Machine-learning estimates, not calculations

α-Al₂O₃ (#167), Y-Mn pair (Y_Al–Mnᵢ) by estimated HSE06 → binding energy (positive = bound) for Y_Al (q = 0) + Mnᵢ (q = +3) -> (Y_Al–Mnᵢ) (q = +3) 0.3 eV
c-Si, Si-Si pair (Siᵢ–Siᵢ) by ML-predicted HSE06 → binding energy (positive = bound) for Siᵢ (q = 0) + Siᵢ (q = 0) -> (Siᵢ–Siᵢ) (q = 0) 3.64 eV
wurtzite GaN (P63mc), Sn on Ga's site next to W on Ga's site by estimated HSE06 → binding energy (positive = bound) for Sn_Ga (q = +1) + W_Ga (q = +3) -> (Sn_Ga–W_Ga) (q = +4) -1.44 eV
3C-SiC (#216), pair made of Be incorporated on the Si sublattice and vanadium incorporated on the Si sublattice by ML-HSE06 → binding energy (positive = bound) for Be_Si (q = -2) + vanadium_Si (q = 0) -> (Be_Si–vanadium_Si) (q = -2) 0.32 eV
HfO2 (Pca21), La on Hf's site next to Se on O's site by ML-predicted HSE06 → binding energy (positive = bound) for La_Hf (q = -1) + Se_O (q = 0) -> (La_Hf–Se_O) (q = -1) 0.26 eV
wurtzite AlN, Hf-Cr pair (Hf_Al–Crᵢ) by ML-HSE06 → binding energy (positive = bound) for Hf_Al (q = +1) + Crᵢ (q = +3) -> (Hf_Al–Crᵢ) (q = +4) -1.51 eV
ordered Hf₀.₅Zr₀.₅O₂ (#7), Si-Zn pair (Si_Zr–Zn_Zr), an ordered alloy by ML-HSE06 → binding energy (positive = bound) for Si_Zr (q = 0) + Zn_Zr (q = -2) -> (Si_Zr–Zn_Zr) (q = -2) 0.64 eV